Machine-learning estimates for possibly hypothetical materials (not calculations).

Q: What does an ML model of a dielectric-dependent hybrid with spin–orbit coupling give for the PbSnO3/Sr0.5Pb0.5ZrO3 heterojunction, pseudomorphic on Ba0.5Ca0.5Hf0.75Ge0.25O3(001) (remark: this method failed a lab check)?
A: The conduction band offset Ec(Sr0.5Pb0.5ZrO3) − Ec(PbSnO3) is 1.6 eV.

Q: What does an ML model of a dielectric-dependent hybrid with spin–orbit coupling give for the PbTi0.25Ge0.75O3/BaZr0.75Sn0.25O3 heterojunction, pseudomorphic on PbTiO3(001) (remark: this method failed a lab check)?
A: The conduction band offset Ec(BaZr0.75Sn0.25O3) − Ec(PbTi0.25Ge0.75O3) is 1.9 eV.

Q: What does an ML model of a dielectric-dependent hybrid with spin–orbit coupling give for the β-Al1.25In0.25Ga0.5O3/β-Al1.5In0.5O3 heterojunction, pseudomorphic on β-Al0.5In0.25Ga1.25O3(010) (remark: this method failed a lab check)?
A: The conduction band offset Ec(β-Al1.5In0.5O3) − Ec(β-Al1.25In0.25Ga0.5O3) is 0.1 eV.

Q: What does an ML model of a dielectric-dependent hybrid with spin–orbit coupling give for the β-In0.25Ga1.75O3/β-Al0.75In0.5Ga0.75O3 heterojunction, pseudomorphic on β-Al0.5Ga1.5O3(001) (remark: this method failed a lab check)?
A: The conduction band offset Ec(β-Al0.75In0.5Ga0.75O3) − Ec(β-In0.25Ga1.75O3) is 0.2 eV.

Task: estimate the ML model of a dielectric-dependent hybrid with spin–orbit coupling result for PbTiO3/LaAl0.5Sc0.5O3 on KTaO3(001) (remark: this method failed a lab check).
Answer: conduction band offset Ec(LaAl0.5Sc0.5O3) − Ec(PbTiO3) 2.8 eV

Q: What does an ML model of a dielectric-dependent hybrid with spin–orbit coupling give for the CaTiO3/CaSn0.5Ge0.5O3 heterojunction, pseudomorphic on NdGaO3(001) (remark: this method failed a lab check)?
A: The conduction band offset Ec(CaSn0.5Ge0.5O3) − Ec(CaTiO3) is 0.3 eV.

Q: What does an ML model of a dielectric-dependent hybrid with spin–orbit coupling give for the YInO3/CaTiO3 heterojunction, pseudomorphic on SrTiO3(001) (remark: this method failed a lab check)?
A: The conduction band offset Ec(CaTiO3) − Ec(YInO3) is -1.3 eV.

Task: estimate the ML model of a dielectric-dependent hybrid with spin–orbit coupling result for the β-Al1.5In0.25Ga0.25O3/β-AlGaO3 heterojunction, pseudomorphic on β-InGaO3(001) (remark: this method failed a lab check).
Answer: conduction band offset Ec(β-AlGaO3) − Ec(β-Al1.5In0.25Ga0.25O3) -0.1 eV

Task: estimate the ML model of a dielectric-dependent hybrid with spin–orbit coupling result for SrSn0.75Ti0.25O3/SrHf0.75Sn0.25O3 on LaInO3(001) (remark: this method failed a lab check).
Answer: conduction band offset Ec(SrHf0.75Sn0.25O3) − Ec(SrSn0.75Ti0.25O3) 1.6 eV

Task: estimate the ML model of a dielectric-dependent hybrid with spin–orbit coupling result for the β-Al0.5In0.25Ga1.25O3/β-Al1.25In0.5Ga0.25O3 heterojunction, pseudomorphic on β-Ga2O3(001) (remark: this method failed a lab check).
Answer: conduction band offset Ec(β-Al1.25In0.5Ga0.25O3) − Ec(β-Al0.5In0.25Ga1.25O3) 0.2 eV

Task: estimate the ML model of a dielectric-dependent hybrid with spin–orbit coupling result for the KTa0.75Sb0.25O3/Ba0.5Sr0.5TiO3 heterojunction, pseudomorphic on CaGeO3(001) (remark: this method failed a lab check).
Answer: conduction band offset Ec(Ba0.5Sr0.5TiO3) − Ec(KTa0.75Sb0.25O3) -0.2 eV

Q: What does an ML model of a dielectric-dependent hybrid with spin–orbit coupling give for the NaTaO3/LaAlO3 heterojunction, pseudomorphic on NaTaO3(001) (remark: this method failed a lab check)?
A: The conduction band offset Ec(LaAlO3) − Ec(NaTaO3) is 1.3 eV.